Estimates, from a fitted model

# ML-estimated energy of formation [eV/atom]; ML-estimated Young's modulus E [gigapascals]; ML-estimated volume per atom [Å³/atom]; ML-estimated thermal conductivity κ [W/(m K)]; ML-estimated shear modulus [GPa]
W$_{2}$V (P-3m1, #164) is -0.05, 307, 15.19, 114, 118
IrNdO$_{3}$ is -2.31, 181, 12.20, 5.1, 70
FeLi$_{3}$O$_{3}$ (P2$_{1}$/c, #14) is -2.02, 118, 9.75, 4.97, 46.5
Rh$_{2}$CuAl is -0.56, 214, 13.13, 69, 80
BaTe0.8Se0.2O4 is -2.05, 72, 16.05, 2.25, 28.4
V$_{2}$ZrAsPd$_{2}$ is -0.63, 185, 15.40, 3.38, 68
SnMg is -0.20, 42.6, 24.3, 61, 16.3
Co$_{6}$In$_{23}$La$_{4}$ is -0.30, 94, 22.3, 27.5, 35.6
Ti$_{2}$As is -0.90, 189, 15.85, 9.7, 72
In2I3 (C2/m) is -0.55, 18.1, 39.1, 0.492, 7.0
Cr$_{2}$Ca$_{2}$H$_{4}$SO$_{10}$ is -2.09, 101, 10.16, 2.33, 40.5
Ga$_{2}$Mg$_{3}$Li$_{2}$Sr$_{2}$H$_{18}$ is -0.30, 69, 10.46, 2.72, 29.3
ZnMg is -0.12, 77, 17.87, 68, 27.7
LiS is -1.14, 49.6, 16.98, 2.45, 19.9
Li2CS3 is -0.74, 21.4, 19.72, 2.37, 8.4
Br$_{2}$O$_{5}$ (P6$_{3}$/mmc, #194) is 0.06, 29.4, 15.91, 2.36, 11.7